fcc Ag(111) deposited on rhombohedral CaGa2As2(10-14); ML-r²SCAN+rVV10; shortest film–substrate distance: 2.6 angstrom
trigonal GeO2(10-11) deposited on pyroxene-type BiGaO3(100); ML-r²SCAN+rVV10; shortest film–substrate distance: 1.7 angstrom
rhombohedral NiBr2(0001) deposited on half-Heusler VFeSb(110); ML-r²SCAN+rVV10; shortest film–substrate distance: 2.7 angstrom
R-3m KYS2(10-14) on Pm-3m VIr3(110), fit 4; ML-r²SCAN+rVV10; shortest film–substrate distance: 2.3 angstrom